A fitted model's guesses for real and hypothetical materials

ML-r²SCAN run on CaLaGa4Ge2 (P-6m2) finished: estimated band gap = 0.00 eV